A fitted model's guesses for materials that may not exist (not simulated directly).

Task: estimate the ML-DFT (PBEsol) result for BeGe2Zr6 (P-62m, hexagonal).
Answer: bulk resistivity at room temperature 52 μΩ·cm

Q: What does ML-r2SCAN meta-GGA give for a VN/N-terminated diamond (100) stack?
A: The interfacial energy σ is 2.3 J/m^2.